Surrogate-model predictions

{"formula": "HfSiO4", "sg": "I41/amd", "case": "B_Si-La_Si pair", "xc": "ML-estimated HSE06", "Fermi-level-dependent binding energy at the conduction band's bottom [eV]": 0.11}
{"formula": "Si-I", "case": "Ge at a site normally held by Si with Ag occupying one Si site as its nearest neighbour", "xc": "ML-estimated HSE06", "remark": "shallow levels aren't counted", "transition level below conduction band (0/-1) [eV]": 0.35}
{"formula": "HfZrO4", "sg": "Pc", "case": "first-neighbour pair formed by one Mn atom in an interstitial position and substitutional Al on the Hf site, an ordered alloy", "xc": "estimated HSE06", "remark": "shallow levels aren't counted", "transition level above valence band (+3/+2) [eV]": 1.99}
{"formula": "BN", "sg": "F-43m", "case": "one Fe atom in place of a host B atom with one Cr atom in an interstitial position as its nearest neighbour", "xc": "estimated HSE06", "remark": "shallow levels aren't counted", "transition level above valence band (+2/+1) [eV]": 1.39}
{"formula": "4H-SiC", "case": "Sb on Si's site next to interstitial C", "xc": "ML-HSE06", "remark": "shallow levels aren't counted", "+1/0 ionization level above the VBM [eV]": 1.84}
{"formula": "rutile GeO2", "sg": "P42/mnm", "case": "As_Ge-Ca_Ge complex", "xc": "ML-predicted HSE06", "reaction energy gain for As_Ge(+1) + Ca_Ge(-1) → As_Ge–Ca_Ge(0) [eV]": 0.86}
{"formula": "rhombohedral LaAlO3", "case": "nearest-neighbour pair of W on the La sublattice and an empty La lattice site", "xc": "ML-HSE06", "Fermi-level-dependent binding energy at the conduction band's bottom [eV]": -0.57}
{"formula": "θ-Al2O3", "case": "first-neighbour pair formed by Sr substituting for Al and one Hf atom in place of a host Al atom", "xc": "estimated HSE06", "binding energy (positive if they attract) (Hf_Al(+1) + Sr_Al(0) → Hf_Al–Sr_Al(+1)) [eV]": 0.31}